A fitted model's guesses for known or invented materials (not simulated directly)

ML-r2SCAN+rVV10 gives amorphous Sr65Si29Mo6 oxide (remark: a learned potential made the glass) a formation energy of -3.2 eV/atom.
ML-DFT (r2SCAN) gives glassy 46.2ZnO–18.3Ga₂O₃–35.5SnO₂ (mol%) (remark: a learned potential made the glass) a static dielectric constant of 14.
ML-DFT (r2SCAN) predicts that the HfB₂/diamond(110) interface has an interface energy of 4.9 J/m².
ML-r2SCAN+rVV10 with HSE06 band edges gives Y vacancy in SrYAuTe3 in P21/m (in the growth that favours it most) (remark: further charges may be stable) a formation energy with Fermi level in mid gap of 1.5 eV.